Machine-learning estimates, not calculations

crystal; theory; work of separation [J/m²]
MgAu(110) on a Pt(110) substrate; surrogate r2SCAN+rVV10; 3.41
MgSiAs2(110) on a CaZn2As2(10-11) substrate; surrogate r2SCAN+rVV10; 0.47